ML-r2SCAN+rVV10 with HSE06 band edges gives a sulfur antisite on the lanthanum site (SLa) in monoclinic InLaP2S6 (P21) (remark: further charges may be stable) a trap level E$_{t}$ − E$_{v}$ (−/0) of 0.6 eV.
ML-DFT-HSE06 predicts that $\mathrm{N_{S}}$ in Ga$_{4}$CdCaTe$_{2}$S$_{7}$ (Pmn2$_{1}$) (remark: further charges may be stable) has a trap level E$_{t}$ − E$_{v}$ (−/0) of 0.4 eV.
ML-r2SCAN with HSE06 band edges gives $\mathrm{N_{Te}}$ in magnesium telluride (MgTe) (F$\bar{4}$3m) (remark: further charges may be stable) a trap level E$_{t}$ − E$_{v}$ (−/0) of 0.5 eV.
ML-DFT-HSE06 gives P on Se's site in Cs2GeSe3 (C2/m) (remark: further charges may be stable) a trap level E$_{t}$ − E$_{v}$ (−/0) of 1.4 eV.
ML-DD-RSH-CAM gives $\mathrm{V_{P}}$ in In$_{4}$As$_{3}$P (Pmm2) (remark: further charges may be stable) a trap level E$_{t}$ − E$_{v}$ (−/0) of 0.7 eV.
ML-r2SCAN with HSE06 band edges gives $\mathrm{Mn_{Mg}}$ in B3 magnesium monosulfide (remark: further charges may be stable) a trap level E$_{t}$ − E$_{v}$ (−/0) of 4.5 eV.
ML-DFT-HSE06 gives $\mathrm{H_{O}}$ in CsPrC$_{2}$O$_{6}$ (P$\bar{1}$) (remark: further charges may be stable; 4f levels left out) a trap level E$_{t}$ − E$_{v}$ (−/0) of 4.1 eV.
ML-DFT-HSE06 gives Se on F's site in KMgF3 (Pm-3m) (remark: further charges may be stable) a trap level E$_{t}$ − E$_{v}$ (−/0) of 5.5 eV.
ML-r2SCAN with HSE06 band edges predicts that $\mathrm{N_{Se}}$ in Ba$_{5}$O$_{3}$Se$_{2}$ (Immm) (remark: further charges may be stable) has a trap level E$_{t}$ − E$_{v}$ (−/0) of 2.0 eV.
ML-r2SCAN with HSE06 band edges gives O on As's site in Be2Ge2As3P (C2) (remark: further charges may be stable) a trap level E$_{t}$ − E$_{v}$ (−/0) of 0.6 eV.
ML-DFT-HSE06 gives interstitial Ti in Sr5Ti2N6 (C2/c) (remark: further charges may be stable) a trap level E$_{t}$ − E$_{v}$ (−/0) of 2.7 eV.
ML-DFT-HSE06 gives $\mathrm{Cl_{S}}$ in In$_{3}$KS$_{5}$ (R32) (remark: further charges may be stable) a trap level E$_{t}$ − E$_{v}$ (−/0) of 2.4 eV.
ML-r2SCAN with HSE06 band edges predicts that $\mathrm{N_{S}}$ in SnRhS (P2$_{1}$/c) (remark: further charges may be stable) has a trap level E$_{t}$ − E$_{v}$ (−/0) of 0.1 eV.
ML-DFT-HSE06 predicts that $\mathrm{O_{As}}$ in Zn$_{4}$KAs$_{2}$P (P4/mmm) (remark: further charges may be stable) has a trap level E$_{t}$ − E$_{v}$ (−/0) of 0.7 eV.
ML-r2SCAN+rVV10 with HSE06 band edges predicts that $\mathrm{Ni_{Au}}$ in Au$_{2}$O$_{7}$S$_{2}$ (Pba2) (remark: further charges may be stable) has a trap level E$_{t}$ − E$_{v}$ (−/0) of 2.2 eV.
ML-r2SCAN with HSE06 band edges gives a Zn_Se center in triclinic Ba3 O12 S1 Se1 Zn3 (P-1) (remark: further charges may be stable) a trap level E$_{t}$ − E$_{v}$ (−/0) of 1.4 eV.
ML-DFT-HSE06 gives vanadium at the Ti position in Ti$_{2}$Sm$_{2}$O$_{5}$S$_{2}$ (I4/mmm) (remark: further charges may be stable; 4f levels left out) a trap level E$_{t}$ − E$_{v}$ (−/0) of 0.9 eV.
ML-DFT-HSE06 predicts that $\mathrm{C_{O}}$ in dysprosium(III) oxide (Dy$_{2}$O$_{3}$) (C2/m) (remark: further charges may be stable; 4f levels left out) has a trap level E$_{t}$ − E$_{v}$ (−/0) of 2.9 eV.
ML-DD-RSH-CAM predicts that $\mathrm{B_{Se}}$ in AgBSe$_{2}$ (I$\bar{4}$2d) (remark: further charges may be stable) has a trap level E$_{t}$ − E$_{v}$ (−/0) of 0.9 eV.
ML-DD-RSH-CAM gives $\mathrm{V_{As}}$ in Mg$_{2}$SiGeAs$_{4}$ (P23) (remark: further charges may be stable) a trap level E$_{t}$ − E$_{v}$ (−/0) of 1.1 eV.
ML-DD-RSH-CAM gives $\mathrm{N_{Si}}$ in trisilicon tetranitride (Si$_{3}$N$_{4}$) (P6$_{3}$/m) (remark: further charges may be stable) a trap level E$_{t}$ − E$_{v}$ (−/0) of 2.9 eV.
ML-r2SCAN with HSE06 band edges predicts that $\mathrm{v_{V}}$ in V$_{2}$NiAg$_{2}$RaO$_{8}$ (P$\bar{3}$) (remark: further charges may be stable) has a trap level E$_{t}$ − E$_{v}$ (−/0) of 1.8 eV.
ML-DD-RSH-CAM gives $\mathrm{Mg_{In}}$ in Al$_{3}$InO$_{6}$ (R$\bar{3}$) (remark: further charges may be stable) a trap level E$_{t}$ − E$_{v}$ (−/0) of 2.1 eV.
ML-DFT-HSE06 gives vanadium at the Co position in Co$_{8}$Si$_{4}$Se$_{3}$S$_{3}$O$_{14}$ (P2$_{1}$/c) (remark: further charges may be stable) a trap level E$_{t}$ − E$_{v}$ (−/0) of 2.5 eV.
ML-r2SCAN+rVV10 with HSE06 band edges predicts that $\mathrm{V_{S}}$ in GaMg$_{2}$CuS$_{4}$ (I$\bar{4}$2m) (remark: further charges may be stable) has a trap level E$_{t}$ − E$_{v}$ (−/0) of 2.7 eV.
ML-r2SCAN with HSE06 band edges predicts that K vacancy in K3RuH7 (Fmm2) (remark: further charges may be stable) has a trap level E$_{t}$ − E$_{v}$ (−/0) of 1.5 eV.
ML-DFT-HSE06 gives N on O's site in NaTmO2 (R-3m) (remark: further charges may be stable; 4f levels left out) a trap level E$_{t}$ − E$_{v}$ (−/0) of 2.5 eV.
ML-r2SCAN with HSE06 band edges gives $\mathrm{Mg_{Ga}}$ in Ga$_{7}$ScN$_{8}$ (Cm) (remark: further charges may be stable) a trap level E$_{t}$ − E$_{v}$ (−/0) of 0.5 eV.
ML-r2SCAN with HSE06 band edges predicts that $\mathrm{V_{In}}$ in InGd$_{3}$O$_{6}$ (Cmc2$_{1}$) (remark: further charges may be stable) has a trap level E$_{t}$ − E$_{v}$ (−/0) of 1.4 eV.
ML-DFT-HSE06 predicts that $\mathrm{V_{O}}$ in calcium metatantalate (CaTa$_{2}$O$_{6}$) (P$\bar{3}$1m) (remark: further charges may be stable) has a trap level E$_{t}$ − E$_{v}$ (−/0) of 5.1 eV.
ML-r2SCAN+rVV10 with HSE06 band edges gives $\mathrm{Cl_{Te}}$ in AlInCu$_{2}$Te$_{4}$ (I$\bar{4}$2m) (remark: further charges may be stable) a trap level E$_{t}$ − E$_{v}$ (−/0) of 0.9 eV.
ML-DFT-HSE06 predicts that $\mathrm{Ge_{Sb}}$ in Ba$_{5}$Sb$_{4}$ (Cmce) (remark: further charges may be stable) has a trap level E$_{t}$ − E$_{v}$ (−/0) of 0.1 eV.